{"formula": "ordered RhIn4.5Al0.5", "sg": "P4/mmm, tetragonal", "xc": "ML-r²SCAN", "plasma energy [eV]": 5.01}
{"formula": "FePdAu intermetallic", "sg": "Pnma, orthorhombic", "xc": "ML-r²SCAN", "plasma energy [eV]": 5.24}
{"formula": "CrTcGeB2Pt14", "sg": "P1, triclinic", "xc": "ML-r²SCAN", "plasma energy [eV]": 2.63}
{"formula": "Au2Ru3Sn6Cu2Lu2", "sg": "Cmcm, orthorhombic", "xc": "ML-r²SCAN", "plasma energy [eV]": 3.00}
{"formula": "Ti2NbMo2 intermetallic", "sg": "R-3m, rhombohedral", "xc": "ML-r²SCAN", "plasma energy [eV]": 4.55}
{"formula": "Ca13In2Ag8Au3 intermetallic", "sg": "R-3m, rhombohedral", "xc": "ML-r²SCAN", "plasma energy [eV]": 3.51}
{"formula": "Zr4PbC3 (zirconium lead carbide)", "sg": "P6_3/mmc, hexagonal", "xc": "ML-r²SCAN", "plasma energy [eV]": 4.06}
{"formula": "ScVAl intermetallic", "sg": "Pnma, orthorhombic", "xc": "ML-r²SCAN", "plasma energy [eV]": 1.67}
{"formula": "Ti5Zn2Sn intermetallic", "sg": "I4/mmm, tetragonal", "xc": "ML-r²SCAN", "plasma energy [eV]": 2.68}
{"formula": "TaTi4Mo3As8W6", "sg": "C2/m, monoclinic", "xc": "ML-r²SCAN", "plasma energy [eV]": 2.51}
{"formula": "Ca5La2Mn6Ni4 intermetallic", "sg": "P6_3mc, hexagonal", "xc": "ML-r²SCAN", "plasma energy [eV]": 1.40}
{"formula": "Sc4GeY2Se", "sg": "P2/m, monoclinic", "xc": "ML-r²SCAN", "plasma energy [eV]": 1.99}